| Formula | Theory | Remark | Result |
|---|---|---|---|
| junction between In$_{0.6875}$Al$_{0.0625}$Ga$_{0.25}$As and Al$_{0.125}$Ga$_{0.875}$As$_{0.1875}$Sb$_{0.8125}$ on a (001) InAs$_{0.25}$P$_{0.75}$ substrate | ML-HSE06 with spin–orbit coupling | this method failed a lab check | valence band lineup (In$_{0.6875}$Al$_{0.0625}$Ga$_{0.25}$As measured from Al$_{0.125}$Ga$_{0.875}$As$_{0.1875}$Sb$_{0.8125}$) -0.60 eV |
| junction between InGaAs (25% In) and AlGaAs (56.25% Al) on a (001) GaAs substrate | ML-HSE06 with spin–orbit coupling | this method failed a lab check | valence band lineup (In$_{0.25}$Ga$_{0.75}$As measured from Al$_{0.5625}$Ga$_{0.4375}$As) 0.43 eV |
| junction between Al$_{0.6875}$Ga$_{0.3125}$As$_{0.5}$Sb$_{0.5}$ and MgSTe (43.75% Te) on a (001) InP substrate | ML-HSE06 with spin–orbit coupling | this method failed a lab check | valence band lineup (Al$_{0.6875}$Ga$_{0.3125}$As$_{0.5}$Sb$_{0.5}$ measured from MgS$_{0.5625}$Te$_{0.4375}$) 1.19 eV |
| junction between ZnCdSe (56.25% Zn) and GaAsSb (50% Sb) on a (001) InAs substrate | ML-HSE06 with spin–orbit coupling | this method failed a lab check | valence band lineup (Zn$_{0.5625}$Cd$_{0.4375}$Se measured from GaAs$_{0.5}$Sb$_{0.5}$) -1.16 eV |
| junction between AlAsSb (37.5% Sb) and InAlAs (25% In) on a (001) ZnTe substrate | ML-HSE06 with spin–orbit coupling | this method failed a lab check | valence band lineup (AlAs$_{0.625}$Sb$_{0.375}$ measured from In$_{0.25}$Al$_{0.75}$As) 0.22 eV |
| In0.3125Al0.6875As0.5625P0.4375/AlAs0.5625P0.4375 on GaP(001) | ML-HSE06 with spin–orbit coupling | this method failed a lab check | valence band lineup (In$_{0.3125}$Al$_{0.6875}$As$_{0.5625}$P$_{0.4375}$ measured from AlAs$_{0.5625}$P$_{0.4375}$) 0.33 eV |
| junction between GaAs$_{0.0625}$P$_{0.8125}$Sb$_{0.125}$ and Al$_{0.875}$Ga$_{0.125}$As$_{0.0625}$P$_{0.9375}$ on a (001) InP substrate | ML-HSE06 with spin–orbit coupling | this method failed a lab check | valence band lineup (GaAs$_{0.0625}$P$_{0.8125}$Sb$_{0.125}$ measured from Al$_{0.875}$Ga$_{0.125}$As$_{0.0625}$P$_{0.9375}$) 0.65 eV |
| junction between GaAsP (68.75% P) and silicon on a (001) AlP$_{0.75}$Sb$_{0.25}$ substrate | ML-HSE06 with spin–orbit coupling | this method failed a lab check | valence band lineup (GaAs$_{0.3125}$P$_{0.6875}$ measured from Si) -0.04 eV |
| ZnS/GaAs on Ge(110) | ML-HSE06 with spin–orbit coupling | this method failed a lab check | valence band lineup (ZnS measured from GaAs) -1.46 eV |
| junction between InPSb (93.75% Sb) and CdMgTe (68.75% Cd) on a (001) CdTe substrate | ML-HSE06 with spin–orbit coupling | this method failed a lab check | valence band lineup (InP$_{0.0625}$Sb$_{0.9375}$ measured from Cd$_{0.6875}$Mg$_{0.3125}$Te) 0.87 eV |
| junction between AlGaAs (75% Al) and AlGaAs (12.5% Al) on a (001) InP substrate | ML-HSE06 with spin–orbit coupling | this method failed a lab check | valence band lineup (Al$_{0.75}$Ga$_{0.25}$As measured from Al$_{0.125}$Ga$_{0.875}$As) -0.36 eV |
| junction between GaAsP (62.5% P) and SiSn (3.125% Sn) on a (001) GaAs substrate | ML-HSE06 with spin–orbit coupling | this method failed a lab check | valence band lineup (GaAs$_{0.375}$P$_{0.625}$ measured from Si$_{0.96875}$Sn$_{0.03125}$) -0.10 eV |
| junction between InGaP (56.25% In) and GaAsSb (18.75% Sb) on a (110) GaAs substrate | ML-HSE06 with spin–orbit coupling | this method failed a lab check | valence band lineup (In$_{0.5625}$Ga$_{0.4375}$P measured from GaAs$_{0.8125}$Sb$_{0.1875}$) -0.74 eV |
| junction between In$_{0.5}$Ga$_{0.5}$As$_{0.9375}$Sb$_{0.0625}$ and InAlAs (50% In) on a (001) InAs$_{0.625}$P$_{0.375}$ substrate | ML-HSE06 with spin–orbit coupling | this method failed a lab check | valence band lineup (In$_{0.5}$Ga$_{0.5}$As$_{0.9375}$Sb$_{0.0625}$ measured from In$_{0.5}$Al$_{0.5}$As) 0.32 eV |
| junction between InAlAs (62.5% In) and In$_{0.4375}$Al$_{0.375}$Ga$_{0.1875}$As$_{0.75}$Sb$_{0.25}$ on a (001) InP substrate | ML-HSE06 with spin–orbit coupling | this method failed a lab check | valence band lineup (In$_{0.625}$Al$_{0.375}$As measured from In$_{0.4375}$Al$_{0.375}$Ga$_{0.1875}$As$_{0.75}$Sb$_{0.25}$) -0.31 eV |
| junction between InGaAs (62.5% In) and InAlAs (43.75% In) on a (001) GaAs substrate | ML-HSE06 with spin–orbit coupling | this method failed a lab check | valence band lineup (In$_{0.625}$Ga$_{0.375}$As measured from In$_{0.4375}$Al$_{0.5625}$As) 0.38 eV |